interface between MoIr3 and SiGe(100) / ML-r2SCAN with HSE06 band edges (remark: this method failed a lab check) / ΦBn: 0.74 eV
Au(111) on TiO2-ended BaTiO3(001) / ML-r2SCAN+rVV10 with HSE06 band edges / ΦBn: 0.54 eV
YRh on 6H-SiC(000-1) / ML-r2SCAN with HSE06 band edges (remark: this method failed a lab check) / ΦBn: 1.69 eV
LaGeBi [P4/nmm], (112) surface / ML-r2SCAN+rVV10 / vacuum work function: 3.67 eV
melt-quenched amorphous 55.7SiO2·30.7GeO2·8Y2O3·5.7B2O3 / ML-r2SCAN with HSE06's shift (remark: a learned potential made the glass; this method failed a lab check) / predicted Tauc bandgap Eg: 5.80 eV
Fe4GePd3 [Pm] / ML-DFT (r2SCAN) / bulk modulus: 161 GPa
MgSe [F-43m] / ML-r2SCAN+rVV10, quasi-harmonic to first order / mean linear thermal expansion coefficient at 300 K from r2SCAN: 5.4 ×10⁻⁶ K⁻¹
Ba3Nb5O14P [Pc, #7] / ML-HSE06, on the structure from r2SCANh / ion-clamped dielectric constant from the HSE06 hybrid functional: 5.20
hexagonal GaN(10-10) grown on rhombohedral RbDyO2(0001) / ML-r2SCAN+rVV10 (remark: this method failed a lab check) / ideal work of separation: 0.37 J m⁻²
melt-quenched amorphous Si0.61Y0.26Hf0.13O1.247N0.416 / ML-r2SCAN with HSE06's shift (remark: a learned potential made the glass; this method failed a lab check) / predicted Tauc bandgap Eg: 4.72 eV
Pd3Be in contact with a-ZrO2 / ML-DFT (r2SCAN) (remark: a learned potential made the glass; this method failed a lab check) / eWF: 4.60 eV
Ga3Hf3NiPd2 [P21/m, #11] / ML-DFT (r2SCAN) / bulk modulus: 156 GPa